Predictions of a model fitted to DFT:

Task: estimate the ML-r2SCAN result for ordered Co2Ga0.5Al0.5 [C2/m, monoclinic].
Answer: elastic shear modulus 90 GPa